Surrogate-model predictions

compound, functional, remark, work of separation [J/m²]
film of Cu2ZnSnSe4(100) [I-4] on BiVO4(010) [C2/c], ML-estimated r2SCAN+rVV10, -, 0.33
film of W(110) [Im-3m] on Mo2C(111) [Pbcn], ML-estimated r2SCAN+rVV10, -, 5.04
film of Nb21S8(100) [I4/m] on Se(10-10) [P3_121], ML-estimated r2SCAN+rVV10, this method failed a lab check: work of separation, 2.8
I4/mmm NbGa3(001) on I4/m Zr5Te4(100), ML-estimated r2SCAN+rVV10, -, 1.19
P63/mcm Sc5Ge3(10-10) on Fm-3m Rb2SnCl6(110), ML-estimated r2SCAN+rVV10, this method failed a lab check: work of separation, 2
film of YbIn(111) [Pm-3m] on YPtSb(110) [F-43m], ML-estimated r2SCAN+rVV10, this method failed a lab check: work of separation, 1.92
film of NiTe2(0001) [P-3m1] on RbLaS2(10-14) [R-3m], ML-estimated r2SCAN+rVV10, this method failed a lab check: work of separation, 0.38
film of Y2BiO2(101) [I4/mmm] on LiTl(110) [Pm-3m], ML-estimated r2SCAN+rVV10, -, 1.04
film of LaGa2(0001) [P6/mmm] on MoN(10-11) [P6_3mc], ML-estimated r2SCAN+rVV10, -, 2.89
film of RuAl(110) [Pm-3m] on TiB2(10-11) [P6/mmm], ML-estimated r2SCAN+rVV10, -, 4.66
film of GeO2(110) [P4_2/mnm] on NaAlF4(010) [Cmcm], ML-estimated r2SCAN+rVV10, -, 0.37
P63/mmc TaS2(0001) on Fm-3m NaI(110), ML-estimated r2SCAN+rVV10, this method failed a lab check: work of separation, 0.26
P63/mmc CuS(0001) on Pnma SnS(100), ML-estimated r2SCAN+rVV10, this method failed a lab check: work of separation, 0.78
C2/c Cu6Sn5(001) on Pmc21 AlGaN2(110) [wurtzite (10-10)], ML-estimated r2SCAN+rVV10, this method failed a lab check: work of separation, 1.52
Pmmn Cu3Ge(001) on I4/mmm Pa(110), ML-estimated r2SCAN+rVV10, -, 3.05
film of Sb2Te(0001) [P-3m1] on Si(110) [Fd-3m], ML-estimated r2SCAN+rVV10, this method failed a lab check: work of separation, 0.98
film of IrO2(101) [P4_2/mnm] on Na(110) [Im-3m], ML-estimated r2SCAN+rVV10, -, 2.28
film of ZrH2(101) [I4/mmm] on Ti3Al(20-21) [P6_3/mmc], ML-estimated r2SCAN+rVV10, -, 2.91
film of LaRh2(110) [Fd-3m] on Ta(110) [Im-3m], ML-estimated r2SCAN+rVV10, -, 4.38
C2/m NbTe2(20-1) on Pm-3m ScPd3(111), ML-estimated r2SCAN+rVV10, -, 1.62
film of WP2(010) [Cmc2_1] on GaN(10-10) [P6_3mc], ML-estimated r2SCAN+rVV10, this method failed a lab check: work of separation, 2.26
film of NaCl(100) [Fm-3m] on BeSe(110) [F-43m], ML-estimated r2SCAN+rVV10, -, 0.18
Pm-3m ZrIr3(100) on P63/mmc Pt2Si3(10-10), ML-estimated r2SCAN+rVV10, -, 4.7
Fm-3m Co2MnGa(100) on Pnma Sb2S3(101), ML-estimated r2SCAN+rVV10, this method failed a lab check: work of separation, 2.38
film of VH2(110) [Fm-3m] on CdSnP2(110) [I-42d], ML-estimated r2SCAN+rVV10, this method failed a lab check: work of separation, 1.7
film of BP(100) [F-43m] on GaSe(0001) [P-6m2], ML-estimated r2SCAN+rVV10, -, 0.26
Pm-3m Sc3InN(100) on P63/mmc PtSn(10-11), ML-estimated r2SCAN+rVV10, -, 3.35
film of Zn(0001) [P6_3/mmc] on Ti3O(10-11) [P-31c], ML-estimated r2SCAN+rVV10, -, 3.08
film of Ca2SiO4(100) [Pnma] on CdSnAs2(110) [I-42d], ML-estimated r2SCAN+rVV10, -, 0.53
film of Ca(111) [Fm-3m] on NaYS2(0001) [R-3m], ML-estimated r2SCAN+rVV10, this method failed a lab check: work of separation, 0.6
Au(111) on Mo2N(100) (anti-anatase type), ML-estimated r2SCAN+rVV10, "this method has passed no lab check, and failed one on pairs that react", 2.65
P4/nmm BiOF(001) on P4/nmm LaSF(001), ML-estimated r2SCAN+rVV10, -, 0.44